According to ML-r²SCAN, K2USe4 (space group No. 139) has a predicted band gap of 0.34 eV.
According to ML-HSE06 with spin–orbit coupling, AlP/ZnTe on ZnTe(001) (remark: this method failed a lab check) has an electron barrier from the first layer into the second of 1.01 eV.
At the ML-r²SCAN level, ZrIr2 in contact with Si(100) shows an interface energy of -0.02 J/m².
According to ML-r²SCAN, Cu2AgNa8 (space group No. 12) has a plasma frequency of 4.70 eV.
According to ML-r²SCAN, AgBa2Cu3S5 (space group No. 12) has a mean electron mass of 0.93 m_e.
At the ML-r2SCAN+rVV10 with HSE06 band edges level, monolayer GeS on 1T-TaSe2 (remark: this method failed a lab check) shows an electron barrier of 1.81 eV.
According to ML-r2SCAN+rVV10, the (11-22) simple hexagonal Sn surface has a surface energy of 0.66 J/m2.
At the ML-r2SCAN+rVV10 level, Na2Cu(Ge5O5)2·6H2O (space group P-1) shows a hole mass of 15.5 m_e.